Surrogate-model predictions for real and hypothetical materials

With ML-r²SCAN with HSE06 band edges, we obtain for the Hf2Ga3–AlN (000-1) interface (remark: this method failed a lab check) an electron barrier of 2.73 eV. Calculations on ScNi2 on Si(001), with segregated Al with ML-r²SCAN with HSE06 band edges (remark: this method failed a lab check) yield an electron barrier of 0.38 eV. Calculations on VCoSi on SiGe(001) with ML-r²SCAN with HSE06 band edges (remark: this method failed a lab check) yield an electron barrier of 0.72 eV. With ML-r²SCAN with HSE06 band edges, we obtain for Ca5Au2 on AlGaN2(000-1) (remark: this method failed a lab check) an electron barrier of 2.04 eV. With ML-r²SCAN with HSE06 band edges, we obtain for the Mg–ZnTe (001) interface (remark: this method failed a lab check) an electron barrier of 0.77 eV. With ML-r²SCAN with HSE06 band edges, we obtain for the Au2Ga–diamond (110) interface (remark: this method failed a lab check) an electron barrier of 4.08 eV. Calculations on the TiNi2Ga–BAs (001) interface with ML-r²SCAN with HSE06 band edges (remark: this method failed a lab check) yield an electron barrier of 1.23 eV. With ML-r²SCAN with HSE06 band edges, we obtain for ZrRu on c-BN(110) (remark: this method failed a lab check) an electron barrier of 2.91 eV.